Output of a DFT surrogate for real and hypothetical materials (not simulated directly):

ML-r²SCAN run on HoCo2CuB2 (Cmmm) (remark: 4f levels left out) finished: estimated band gap = 0.00 eV
ML-r²SCAN run on Ni-Cu-Zn compound NiCu5Zn6 (Cmmm) finished: estimated band gap = 0.00 eV
ML-r²SCAN run on K6AlO3 (P-1) finished: estimated band gap = 0.00 eV
ML-r²SCAN run on Ti4WNi3 (P4/mmm) finished: estimated band gap = 0.00 eV
ML-r²SCAN run on Ba2ReF8 (C2/m) finished: estimated band gap = 2.46 eV
ML-r²SCAN run on NaSr2Nb5O10 (sodium strontium niobium oxide) (Pmc21) finished: estimated band gap = 1.14 eV
ML-r²SCAN run on In7ZnMgCa2Ba (Cmcm) finished: estimated band gap = 0.00 eV
ML-r²SCAN run on Y-Pd-Ga compound Y8PdGa2 (C2/m) finished: estimated band gap = 0.00 eV
ML-r²SCAN run on Y2Ta3Ge4 (yttrium tantalum germanide) (I4/mmm) finished: estimated band gap = 0.00 eV
ML-r²SCAN+rVV10 run on Ba6Hf5S16 (barium hafnium sulfide) (P-3) finished: estimated band gap = 1.16 eV
ML-r²SCAN run on W-Re-Rh compound WRe2Rh3 (Pnma) finished: estimated band gap = 0.00 eV
ML-r²SCAN run on VWGaB2 (vanadium tungsten gallium boride) (Pmmn) finished: estimated band gap = 0.00 eV